Estimated by a model fitted to DFT

{"formula": "P4/mmm NbIr(100) on C2/c BeP2(110)", "xc": "ML-estimated r²SCAN+rVV10", "remark": "this method failed a lab check: work of separation", "work of separation [J/m²]": 3.29}
{"formula": "Pt3Si(10-1) on CdTe(110)", "xc": "ML-estimated r²SCAN+rVV10", "remark": "this method failed a lab check: work of separation", "work of separation [J/m²]": 1.23}
{"formula": "Pt(111) on NiSb(10-10)", "xc": "ML-estimated r²SCAN+rVV10", "work of separation [J/m²]": 2.5}
{"formula": "ZrN(100) on Hf2S(10-12)", "xc": "ML-estimated r²SCAN+rVV10", "work of separation [J/m²]": 3.17}